Estimated by a model fitted to DFT

crystal	symmetry	system	functional	remark	result
alpha-Al2O3	R-3c	Ba on Al's site next to Si on Al's site	estimated HSE06	-	E_b (neutral pair from neutral constituents, energy cost of separating the pair) 6.9 eV
Si-I	-	Ag_Si–Cu_i complex	estimated HSE06	-	E_b (neutral pair from neutral constituents, energy cost of separating the pair) 1.23 eV
wurtzite AlN	-	As_N–Na_i complex	ML-predicted HSE06	shallow levels aren't counted	transition level ε(3+/2+) measured from the VBM 0.21 eV
tetragonal SrTiO3	I4/mcm, no. 140	Si_i diffusion, +2 charge state	estimated r2SCAN	-	migration barrier 1.24 eV
β-Ga2O3	-	S_O–Ta_Ga complex	ML-HSE06	-	E_b (S_O^0 + Ta_Ga^2+ -> (S_O-Ta_Ga)^2+, energy cost of separating the pair) -0.37 eV
zinc-blende Si0.5Ge0.5	-	Au_Si–O_Ge complex, chemically ordered alloy	ML-predicted HSE06	shallow levels aren't counted	transition level ε(+/0) measured from the VBM 0.2 eV
rutile SnO2	-	F_O–N_i complex	ML-HSE06	shallow levels aren't counted	transition level ε(2+/+) measured from the VBM 1.43 eV
hexagonal La2O3	P-3m1	C on O's site next to Li on La's site	ML-predicted HSE06	shallow levels aren't counted	transition level ε(2+/0) measured from the VBM 3.41 eV
fluorite-type NiSi2	Fm-3m, no. 225	vacancy-assisted diffusion of substitutional Ag on Si sites	ML-r2SCAN	-	migration barrier 1.82 eV
InGaZnO4	P2/m, no. 10	Re_In–Be_i complex, chemically ordered alloy	estimated HSE06	-	E_b (Re_In^3+ + Be_i^2+ -> (Re_In-Be_i)^5+, energy cost of separating the pair) -1.51 eV
zinc-blende GaP	F-43m	Sr on Ga's site next to Zn on Ga's site	ML-predicted HSE06	-	E_b (Sr_Ga^+ + Zn_Ga^- -> (Sr_Ga-Zn_Ga)^0, energy cost of separating the pair) 0.54 eV
zinc-blende GaAs	F-43m	S on As's site next to interstitial N	surrogate HSE06	-	E_b (neutral pair from neutral constituents, energy cost of separating the pair) 1.53 eV
alpha-quartz SiO2	-	Li_Si–Li_i complex	ML-predicted HSE06	-	E_b (Li_Si^0 + Li_i^+ -> (Li_Si-Li_i)^+, energy cost of separating the pair) 1.41 eV
rock-salt MgO	-	Cu_i–Cu_i complex	ML-HSE06	-	E_b (Cu_i^- + Cu_i^- -> (Cu_i-Cu_i)^2-, energy cost of separating the pair) 0.42 eV
β-Si3N4	-	Si_N–Sr_Si complex	ML-HSE06	-	E_b (E_F at midgap, energy cost of separating the pair) 2.1 eV
wurtzite ZnO	P63mc	B on Zn's site next to Mg on Zn's site	ML-estimated HSE06	-	E_b (B_Zn^+ + Mg_Zn^0 -> (B_Zn-Mg_Zn)^+, energy cost of separating the pair) 0.04 eV
bixbyite Sc2O3	Ia-3, no. 206	Co_i diffusion, +2 charge state	ML-predicted r2SCAN	-	migration barrier 1.43 eV
fcc Al	Fm-3m, no. 225	vacancy-assisted diffusion of substitutional Y on Al sites	surrogate r2SCAN	-	migration barrier 1.26 eV
zinc-blende ZnS	F-43m, no. 216	Bi_i diffusion, +2 charge state	estimated HSE06	-	migration barrier 1.16 eV
monoclinic HfO2	P21/c, no. 14	vacancy-assisted diffusion of substitutional Ba on Hf sites, -6 charge state	ML-HSE06	-	migration barrier 3.04 eV
bulk 2H-WSe2	P63/mmc, no. 194	Ta_i diffusion, +3 charge state	estimated r2SCAN	-	migration barrier 1.61 eV
zinc-blende CdTe	F-43m, no. 216	vacancy-assisted diffusion of substitutional B on Cd sites, -1 charge state	estimated r2SCAN	-	migration barrier 1.93 eV
zircon-type HfSiO4	I41/amd, no. 141	Cl_i diffusion, +3 charge state	ML-predicted HSE06	-	migration barrier 0.95 eV
4H-SiC	P63mc, no. 186	vacancy-assisted diffusion of substitutional Sr on Si sites, +2 charge state	ML-r2SCAN	-	migration barrier 4.8 eV